Estimates from a network trained on simulations (not first-principles results)

Compound  Theory  Remark  Density [g/cm³]
amorphous Co49Al31Si20 oxide  ML-r2SCAN+rVV10  a learned potential made the glass  3.88
cobalt-tantalum-chromium-boron glass (65 at.% Co, 11 at.% Ta, 7 at.% Cr and 17 at.% B)  ML-r2SCAN meta-GGA  a learned potential made the glass  9.82